Q: What does ML-r2SCAN with HSE06's shift give for a-Se-Te-Ge (39 at.% Te and 9 at.% Ge, balance Se) (remark: a learned potential made the glass; this method failed a lab check)?
A: The predicted Tauc band gap is 0.9 eV.

Q: What does ML-r²SCAN give for the (0001) surface of SrErV10Se10 (strontium erbium vanadium selenide) (#166)?
A: The WF is 3.4 eV.

Q: What does ML-r²SCAN give for BaCrCuS3 (Cmcm)?
A: The bulk modulus is 69 GPa.

Q: What does ML-r2SCAN+rVV10 give for a TaO2(100) (P42/mnm)/TaAs(101) (I41md) junction (remark: this method failed a lab check)?
A: The interface separation energy is 1.6 J/m2.

Task: estimate the ML-HSE06 with spin–orbit coupling result for the GaAs/Si0.0625Ge0.9375 interface, coherently strained to (001)-oriented GaAs (remark: this method failed a lab check).
Answer: E_v(GaAs) - E_v(Si0.0625Ge0.9375) -0.5 eV

Task: estimate the ML-HSE result for C_As in boron subarsenide (B6As) (remark: further charges may be stable).
Answer: trap level E_t − E_v (-1/0) 0.4 eV

Q: What does ML-LDA give for the (10-12) surface of Hf5Sn3 (P63/mcm)?
A: The WF is 4.3 eV.

Task: estimate the ML-r2SCAN+rVV10 with HSE06 band edges result for a CsH(110) (Fm-3m)/Ge(111) (Fd-3m) heterostructure.
Answer: E_v(CsH) - E_v(Ge) -1.9 eV

Q: What does ML-r2SCAN, quasi-harmonic to first order give for Ca6SnO8 (calcium tin oxide) (#150)?
A: The mean linear thermal expansion coefficient at 300 K from r2SCAN is 11 ppm/°C.

Task: estimate the ML-r²SCAN result for LaMg4Pd (P1).
Answer: free-carrier plasma frequency 2.9 eV

Q: What does an ML model of a dielectric-dependent hybrid with spin–orbit coupling give for the SrSn0.5Ti0.5O3/KTaO3 interface, coherently strained to (001)-oriented LaScO3 (remark: this method failed a lab check)?
A: The E_v(SrSn0.5Ti0.5O3) - E_v(KTaO3) is -0.2 eV.

Q: What does ML-r²SCAN give for the Mg-Zn-Co-Ni compound Mg2Zn3Co4Ni4 (#5)?
A: The predicted energy band gap is 0.0 eV.

Q: What does ML-r2SCAN+rVV10 give for 2L-HgBi2Se4 (remark: this method failed a lab check)?
A: The separation work is 0.37 J/m2.

Task: estimate the ML-r2SCAN+rVV10 result for amorphous aluminum silicon zinc oxide (Si/(Al+Si+Zn) = 0.19, Zn/(Al+Si+Zn) = 0.09) (remark: a learned potential made the glass).
Answer: energy of formation -3.0 eV/atom

Task: estimate the ML-r2SCAN+rVV10 result for InRbS4Si (#82).
Answer: conduction-band effective mass 0.5 m_e

Task: estimate the ML-r²SCAN result for Gd3ScO6 (Cmc21).
Answer: isotope-pure κ_ph at T = 300 K, averaged over directions (BTE, r2SCAN) 4 W/m·K

Task: estimate the ML-r2SCANh result for Ca3In2Ge3O12 (Ia-3d).
Answer: ε(0) 10

Q: What does an ML model of the study of a defect (r2SCAN, against HSE06's band edges) give for Al on Ge's site in CdGeN2 (Pna21) (remark: further charges may be stable)?
A: The mid-gap defect formation energy in the most favourable chemical-potential limit is 1.4 eV.

Task: estimate the ML-r2SCAN+rVV10 result for ML GeS contacted by Sn(100).
Answer: ideal work of separation (unrelaxed) 0.5 J/m2

Task: estimate the ML-r²SCAN result for Y3ThMn3P10 (yttrium thorium manganese phosphide) (#44).
Answer: bulk modulus 90 GPa

Task: estimate the ML-r²SCAN result for Sr3CaMn4O12 (Pm).
Answer: ε(0) 55

Q: What does ML-HSE give for Va_S in dilanthanum trisulfide (#12) (remark: further charges may be stable)?
A: The trap level E_t − E_v (0/+1) is 2.6 eV.

Q: What does ML-HSE give for HgZn3Te4 (mercury zinc telluride) (#6)?
A: The predicted energy band gap is 1.5 eV.

Task: estimate the ML-r2SCAN+U and HSE06 result for Cr2Li6Mn2NiO14 (#143).
Answer: optical permittivity ε_opt 4.9

Task: estimate the ML-r²SCAN result for La2TiO5 (Pnma).
Answer: ε(0) 25

Q: What does ML-r²SCAN give for the La-Ni-Pd-Al compound LaNiPdAl (#164)?
A: The shear modulus of elasticity is 33 GPa.

Task: estimate the ML-r2SCAN+U result for O12STi4Zn2 (#2) (remark: without LO-TO splitting).
Answer: highest optical phonon frequency at Γ 940 1/cm

Q: What does ML-r2SCAN+rVV10 give for lanthanum(III) molybdate (#15)?
A: The shear modulus of elasticity is 29 GPa.

Task: estimate the ML-r²SCAN result for the (10-1) surface of Rb2CeY2S6 (C2/m).
Answer: ionization energy 5.2 eV

Q: What does ML-r²SCAN give for O10Y6 (#12) (temperature: 300)?
A: The isotope-pure κ_ph at T = 300 K, averaged over directions (BTE, r2SCAN) is 6 W/m·K.

Q: What does ML-r²SCAN give for the (101) surface of Mn-Fe-Zn compound Mn8Fe13Zn8 (#119)?
A: The specific surface energy is 1.8 J/m2.

Q: What does ML-r2SCAN+rVV10 with HSE06 band edges give for ML SnS2 contacted by Ti2CCl2 (remark: this method failed a lab check)?
A: The n-type Schottky barrier height is 0.3 eV.